Surrogate-model predictions

compound & symmetry & case & functional & result \\
\hline
InGaZnO4 & P2/m & B interstitial with charge +1, ordered crystalline & ML-estimated HSE06 & long-range migration barrier 1.36 eV \\
4H-SiC & - & mobile interstitial O in the +2 charge state & ML-predicted r2SCAN & migration barrier 2.65 eV \\
WSe2 & - & As interstitial with charge 0, bulk 2H & estimated r2SCAN & migration energy 0.9 eV \\
ZrO2 & P42/nmc & Au interstitial in the +1 charge state, tetragonal & ML-r2SCAN & migration barrier 1.54 eV \\
Cu2O & Pn-3m & Co migration by the interstitial mechanism, cuprite, charge +1 & ML-r2SCAN & energy barrier for diffusion (excluding formation) 0.66 eV \\
SnO2 & - & interstitially diffusing K with charge +1, rutile & ML-predicted HSE06 & diffusion barrier 0.28 eV \\
orthorhombic YF3 & - & Au(i) in the +1 charge state & ML-estimated r2SCAN & migration barrier 1.11 eV \\
Hf0.5Zr0.5O2 in hafnia's polar orthorhombic form, with Hf and Zr in alternate (001) planes & - & P in interstitial configuration in the +1 charge state & ML-predicted r2SCAN & migration barrier 1.06 eV \\
polar orthorhombic HfO2 & - & vacancy-mediated C_O (V_O partner) [+2] & ML-predicted r2SCAN & kinetic barrier to long-range diffusion 1.47 eV \\